Estimated by a model fitted to DFT

| compound | functional | remark | work of separation [J m⁻²] |
|---|---|---|---|
| Cmcm YSi(010) on Cmcm BaPdS2(010) | ML-estimated r2SCAN+rVV10 | this method failed a lab check: work of separation | 1.3 |
| W(110) on Ti-ended Ti5Si3(10−11) (Mn5Si3 structure) | ML-estimated r2SCAN+rVV10 | this method has passed no lab check, and failed one on pairs that react | 4.2 |